ML estimates

Q: What does ML-r2SCAN give for Ir/Sn site exchange in Ir3Sn7 (Im-3m) (charge: 0)?
A: The swap energy ΔE_swap for two nearby atoms is 3.49 eV.